Properties predicted by machine learning for real and hypothetical materials (not first-principles results):

ML-r2SCAN meta-GGA run on Pt (#194), Mn at infinite dilution finished: solution energy relative to the elemental solute = -2.09 eV
ML-r2SCAN meta-GGA run on Fe₇₅Ni₁₈Si₇ glass (remark: a learned potential made the glass) finished: energy of formation ΔE_f = 0.02 eV per atom